Estimates for ideal, clean interfaces

crystal  theory  remark  work of separation [J/m²]
I41md NbP(001) on Pm-3m CsAu(110)  estimated r2SCAN+rVV10  this method failed a lab check: work of separation  1.41
Ti2AlC(0001)/CaSO4(100) interface  estimated r2SCAN+rVV10  this method failed a lab check: work of separation  1.08
Pt(100)/GdInO3(10-10) interface  estimated r2SCAN+rVV10  this method failed a lab check: work of separation  2.08
Cr(110)/Ba2ZrS4(001) interface  estimated r2SCAN+rVV10  this method failed a lab check: work of separation  1.42